Estimates for ideal, clean interfaces

Q: What does ML-predicted r²SCAN+rVV10 give for Pnma Fe3C(010) on P63/mmc TaS2(0001)?
A: The interfacial work of separation is 2.3 J/m2.

Task: estimate the ML-predicted r²SCAN+rVV10 result for the scandium phosphate (100)/scandium(0001) interface (remark: this method failed a lab check: a work of adhesion's change between two substrates).
Answer: interfacial work of separation 1.5 J/m2